{"compound": "Sr4Rh", "space_group": "Cmcm", "method": "ML-r²SCAN", "phonon-limited resistivity at 300 K [μΩ cm]": 24.4}